Source of all values: a machine-learned model estimating the named method's output, not calculations or measurements. Some random noise has been added.

The predicted binding energy (neutral pair relative to its separate neutral parts, positive if bound) for the S-on-O substitution with Re on the Be sublattice as its nearest neighbour in wurtzite BeO, using ML-HSE06, is 0.78 eV.
This section concerns GaP (F-43m) with the Ni_i defect sitting right next to Be at a site normally held by Ga (remark: all defects neutral), whose pair binding energy in ML-HSE06 is 2.1 eV.
System: a substitutional N atom sitting between the amorphous Si0.9Ge0.1O2 film and the Si(001) surface (remark: an idealized interface; a learned potential made the glass); functional: ML-r2SCAN; segregation energy (energy change on moving the dopant from inside the semiconductor to its most stable interface site): -1.9 eV.
Applied to Rh(001) deposited over 7.0e14 S atoms per square centimetre on δ-MoN-type MoN(10-11) (remark: not checked against measurements), ML-r2SCAN gives the separation energy per unit area (after relaxation, impurity kept on the side that minimizes the energy) as 1.4 J/m².
At the ML-HSE06 level, the binding energy (neutral pair relative to its separate neutral parts, positive if bound) for the Ag_i defect and the Ti_i defect side by side in In2O3 (Ia-3) is about 0.0 eV.
For the binding energy (energy released when two neutral defects form a neutral pair) of the Sn_Si substitutional defect paired with Ta at an interstitial site at nearest-neighbour distance in Si, ML-HSE06 yields about 0.3 eV.
With ML-HSE06, the binding energy (energy released when two neutral defects form a neutral pair) for an empty Si lattice site paired with Ag substituting for Si at nearest-neighbour distance in SiGe (F-43m) is 1.9 eV.
In this work, the binding energy for a defect pair in 3C-SiC with the Cu_i defect next to one Zn atom in an interstitial position (remark: all defects neutral) at the ML-HSE06 level is about 0.8 eV.
[ML-r2SCAN] The relaxed work of adhesion for rutile-type MgF2(110) coated with Al3Sc(111), with 6.7 atoms of N per square nanometre at the boundary (remark: not checked against measurements) is 0.81 J/m².
Property: segregation energy (final minus initial energy as the dopant leaves the semiconductor interior for the best interface site); system: an extra Cl atom between lattice sites at the buried interface of NiAs-covered SiGe(001) (remark: an idealized interface); ML-r2SCAN value: -3.2 eV.
In the ML-r2SCAN description of As substituting for Si sitting between the amorphous HfO1.22N0.52 film and the SiGe(001) surface (remark: an idealized interface; a learned potential made the glass), the segregation energy is -0.6 eV.
